Learned estimates of DFT results for possibly hypothetical materials (not calculations).

formula  space group  system  theory  E<sub>vac</sub> − E<sub>VBM</sub> [eV]
AlRhMnTi (001) surface  I-4m2  from the bulk band edges  ML-DFT-HSE06  4.32